Machine-learning estimates, not calculations

Compound, Method, Remark, Work of separation [J/m²]
Cmcm SrSn(001) deposited on Pnma TiB(210), estimated r2SCAN+rVV10, -, 1.65
P-6m2 WC(10-11) deposited on Pnna BiNbO4(010), estimated r2SCAN+rVV10, this method failed a lab check: work of separation, 1.23
Fddd RuAl2(111) deposited on Pn-3m SiC2N4(111), estimated r2SCAN+rVV10, -, 1.33
Fm-3m Rh(111) deposited on Pm-3n W(111), estimated r2SCAN+rVV10, -, 5.82
P21/c As2Se3(010) deposited on Fm-3m Li2Se(110), estimated r2SCAN+rVV10, -, 0.39
Pnnm NiSb2(010) on Fm-3m K2S(110), estimated r2SCAN+rVV10, this method failed a lab check: work of separation, 0.77
F-43m InP(110) deposited on Ima2 Sr2In2O5(100), estimated r2SCAN+rVV10, -, 2.28
P6/mmm HfB2(11-20) deposited on P4/nmm SrTiN2(001), estimated r2SCAN+rVV10, this method failed a lab check: work of separation, 1.35
Cmcm NbB(001) on I4/mmm In(101), estimated r2SCAN+rVV10, -, 2.48
Pnma GeSe(100) deposited on R-3m YOF(01-12), estimated r2SCAN+rVV10, -, 0.53
Pmmn Cu3Al(021) deposited on P-3m1 La2O2S(0001), estimated r2SCAN+rVV10, this method failed a lab check: work of separation, 1.06
P-6m2 LiPd(10-10) deposited on P-3m1 Ba5Nb4O15(0001), estimated r2SCAN+rVV10, this method failed a lab check: work of separation, 1.33
Fm-3m Cu(110) deposited on I-42m Cu2ZnGeSe4(001), estimated r2SCAN+rVV10, this method failed a lab check: work of separation, 1.48
Fm-3m ZrB12(111) deposited on Im-3m W(111), estimated r2SCAN+rVV10, -, 5.57
Fm-3m Au(111) deposited on Fm-3m ThN(111), estimated r2SCAN+rVV10, -, 3.41
Pm-3m TiTc(110) deposited on Pm-3m TmIn3(110), estimated r2SCAN+rVV10, -, 3.11
I41/amd MoB(001) deposited on P21/m MoTe2(001), estimated r2SCAN+rVV10, -, 1.19
I41md NbP(103) on P-1 Bi4O7(010), estimated r2SCAN+rVV10, this method failed a lab check: work of separation, 0.55
P-6m2 InSe(0001) deposited on P-3m1 Pr2O2S(0001), estimated r2SCAN+rVV10, -, 0.5
Im-3m Mo(100) deposited on P63/mmc Ti2GaN(0001), estimated r2SCAN+rVV10, -, 4.7
Pm-3m VRh3(111) deposited on Fm-3m ScB12(111), estimated r2SCAN+rVV10, -, 5.84
Pm-3m HoHg(111) deposited on I4/m Ti5Te4(110), estimated r2SCAN+rVV10, -, 1.47
Pm-3m BaMoO3(110) deposited on Pnnm FeAs2(010), estimated r2SCAN+rVV10, this method failed a lab check: work of separation, 0.96
Fm-3m Ir(110) deposited on Fd-3m NdMg2(111), estimated r2SCAN+rVV10, -, 4.46